Machine-learning estimates, not calculations

Compound; Functional; Remark; W_sep [J m⁻²]
Pd (001) on a WSi-terminated W5Si3-structured W5Si3 (110) substrate; estimated r2SCAN+rVV10; this method has passed no lab check, and failed one on pairs that react; 4.78
monoclinic Ir4Si5 (100)/post-perovskite CaPtO3 (010) interface; estimated r2SCAN+rVV10; this method failed a lab check: work of separation; 1.42
bct In (101)/trigonal MgBe2N2 (10-11) interface; estimated r2SCAN+rVV10; this method failed a lab check: work of separation; 0.42
orthorhombic perovskite LaCrO3 (100)/cubic Xe (110) interface; estimated r2SCAN+rVV10; -; 0.27
tetragonal CdSnAs2 (110)/half-Heusler TaRuSb (110) interface; estimated r2SCAN+rVV10; -; 2.24
hexagonal NbSe2 (0001)/cubic Tl2PtCl6 (111) interface; estimated r2SCAN+rVV10; this method failed a lab check: work of separation; 0.32
Cd (0001) on an orthorhombic perovskite-structured LaGaO3 (010) substrate; estimated r2SCAN+rVV10; this method failed a lab check: a work of adhesion's change between two substrates; 1.26
Ni (111) on a fluorite-structured CeO2 (111) substrate; estimated r2SCAN+rVV10; this method failed a lab check: a work of adhesion's change between two substrates; 1.87
tetragonal TaRu (101)/tetragonal NiF2 (100) interface; estimated r2SCAN+rVV10; this method failed a lab check: work of separation; 2.15
tetragonal MnIr (112)/tetragonal Mo2N (100) interface; estimated r2SCAN+rVV10; -; 3.61
Im-3m K(100) on R-3c LaCuO3(11-20); estimated r2SCAN+rVV10; -; 1.82
Ce(001) on Ga2O3(0001) (corundum structure); estimated r2SCAN+rVV10; this method failed a lab check: a work of adhesion's change between two substrates; 2.61